Machine-learning estimates, not calculations

fluorite CaF2, first-neighbour pair formed by Co at an interstitial site and substitutional Sb on the Ca site; estimated HSE06; binding energy of the -3 complex: 1.08 eV